monoclinic Tc$_{4}$GeSb$_{4}$As$_{2}$Se (Pm, #6) by ML-DFT (LDA) → E 242 GPa